Surrogate-model predictions

Formula & Functional & Remark & Result \\
\hline
cubic LaNi2 (111) on cubic Ni (100) & ML-r2SCAN+rVV10 & - & work of separation (WoS) 3.3 J m⁻² \\
Sr (111) on top of fluorite-structured NiSi2 (111) & ML-r2SCAN+rVV10 & this method has passed no lab check, and failed one on pairs that react & interfacial cleavage energy 2.03 J m⁻² \\
cubic Na (100) on cubic TbMg (100) & ML-r2SCAN+rVV10 & - & work of separation (WoS) 0.88 J m⁻² \\
Ccce AuSn4(001) on Pm-3m CsPbF3(100) & ML-r2SCAN+rVV10 & this method failed a lab check: work of separation & work of separation (WoS) 0.39 J m⁻² \\
cubic Pd (100) on orthorhombic Ca3Ti2O7 (110) & ML-r2SCAN+rVV10 & this method failed a lab check: work of separation & work of separation (WoS) 1.06 J m⁻² \\
cubic Cu (100) on cubic YPd3 (110) & ML-r2SCAN+rVV10 & - & work of separation (WoS) 3.19 J m⁻² \\
tetragonal Hf2Ge (112) on orthorhombic ScSi (010) & ML-r2SCAN+rVV10 & - & work of separation (WoS) 2.4 J m⁻² \\
trigonal Ta2C (01-11) on cubic V (100) & ML-r2SCAN+rVV10 & - & work of separation (WoS) 4.65 J m⁻² \\